Surrogate-model predictions

tetragonal Hf2Ge(211) on an orthorhombic dinickel germanide (001) substrate by estimated r2SCAN+rVV10 => separation work 3.84 J/m²